Estimated by a model fitted to DFT

Q: What does estimated HSE06 give for the Nb–Mn complex ($\mathrm{Nb_{Ti}}$–$\mathrm{Mn_{i}}$) in anatase (titanium dioxide) (remark: shallow levels aren't counted)?
A: The trap level E$_t$ − E$_v$ (8+/6+) is 1.06 eV.

Task: estimate the ML-HSE06 result for the Ti–W complex ($\mathrm{Ti_{Ca}}$–$\mathrm{W_{Ca}}$) in cubic calcium fluoride (space group #225) (remark: shallow levels aren't counted).
Answer: trap level E$_t$ − E$_v$ (-/2-) 8.8 eV

Q: What does ML-estimated HSE06 give for the Ag–Al complex ($\mathrm{Ag_{Hf}}$–$\mathrm{Al_{Hf}}$) in monoclinic hafnium oxide (remark: shallow levels aren't counted)?
A: The trap level E$_t$ − E$_v$ (0/-) is 1.03 eV.

Q: What does ML-estimated HSE06 give for the F–P complex ($\mathrm{F_{O}}$–$\mathrm{P_{O}}$) in cubic yttrium oxide (remark: shallow levels aren't counted)?
A: The trap level E$_t$ − E$_v$ (2+/0) is 2.4 eV.